{"formula": "AuCrSe2", "sg": "Pba2", "xc": "ML-r2SCAN meta-GGA", "predicted electronic band gap [eV]": 0.44}
{"formula": "ordered Mg0.75Cd0.25O", "sg": "R-3m", "xc": "ML-r2SCAN meta-GGA", "ε_∞": 3.58}
{"formula": "LiMgFe10O16", "sg": "C222_1", "xc": "ML-r2SCAN meta-GGA", "bulk modulus [GPa]": 177}
{"formula": "Cs3PO3S", "sg": "P2_1/m", "case": "at T = 300 K", "xc": "ML-r2SCAN meta-GGA", "lattice thermal conductivity κ_l in the absence of isotopic disorder [W/m-K]": 0.45}
{"formula": "amorphous As66Y20Al14 oxide", "xc": "an ML model of a learned potential", "mass density ρ_m [g cm⁻³]": 3.85}
{"formula": "amorphous TiO2–ZrO2–HfO2 (51 mol% TiO2, 31 mol% ZrO2, 18 mol% HfO2)", "xc": "ML-r2SCAN+rVV10", "remark": "a learned potential made the glass", "Young's modulus E [GPa]": 134}
{"formula": "amorphous Ga2O3–SnO2–ZnO (83.5 mol% Ga2O3, 9.2 mol% SnO2, 7.3 mol% ZnO)", "xc": "ML-r2SCAN+rVV10", "remark": "a learned potential made the glass", "formation energy [eV/atom]": -1.97}
{"formula": "Sr3VO6", "sg": "Cmc2_1", "xc": "ML-r2SCAN, with HSE06's ε∞", "static ε_r": 10.6}
{"formula": "amorphous Ir69Zr31 (at.%)", "xc": "ML-r2SCAN meta-GGA", "remark": "a learned potential made the glass", "material density [g cm⁻³]": 14.11}
{"formula": "KIn(BF4)2", "sg": "P-3", "case": "F/B site exchange, charge: 0", "xc": "ML-r2SCAN meta-GGA", "formation energy of a close antisite pair [eV]": 5.04}
{"formula": "RbPd3Y5Ga", "sg": "R-3m", "xc": "ML-r2SCAN+rVV10", "heat of formation [eV/atom]": -0.59}
{"formula": "Sr5ReRu4O19", "sg": "Fmmm", "xc": "ML-r2SCAN meta-GGA", "predicted electronic band gap [eV]": 0.00}